Machine-learning estimates, not calculations

At the estimated HSE06 level, a nearest-neighbor pair of Te in place of one O atom and Be on the Sn site in litharge-type SnO (remark: shallow levels aren't counted) shows a transition level above valence band (+1/0) of 0.19 eV.
At the ML-estimated HSE06 level, interstitial Na next to the Ca_La substitutional defect in rhombohedral perovskite LaAlO3 shows a binding energy (positive if they attract) (Ca_La(+1) + Na_i(+1) → Ca_La–Na_i(+2)) of 0.22 eV.
According to ML-predicted HSE06, the nearest-neighbour pair of an extra N atom between lattice sites and one Sn atom in place of a host C atom in diamond (C) has a binding energy (positive if they attract) (Sn_C(0) + N_i(0) → Sn_C–N_i(0)) of 0.49 eV.
At the ML-predicted HSE06 level, Mg on the Si sublattice directly beside the C_Si substitutional defect in zinc-blende SiGe (F-43m) (an ordered alloy) (remark: shallow levels aren't counted) shows a ε(-1/-2) referenced to the valence band edge of 0.44 eV.
According to estimated HSE06, a W atom occupying a Zr site beside Cl at an O site in monoclinic ZrO2 (remark: shallow levels aren't counted) has a ε(+1/0) referenced to the valence band edge of 4.33 eV.
At the surrogate HSE06 level, Se occupying one O site directly beside the Be_In substitutional defect in bixbyite In2O3 (Ia-3) (remark: shallow levels aren't counted) shows a location of ε(+3/+1) above the valence band edge of 1.42 eV.
At the estimated HSE06 level, the N_As-Sr_Ga pair in zinc-blende GaAs (F-43m) (remark: shallow levels aren't counted) shows a (0/-1) level measured from the valence band maximum of 0.11 eV.
At the ML-predicted HSE06 level, Fe on Si's site next to S on O's site in α-quartz SiO2 (remark: shallow levels aren't counted) shows a transition level for +2/+1 relative to the VBM of 0.92 eV.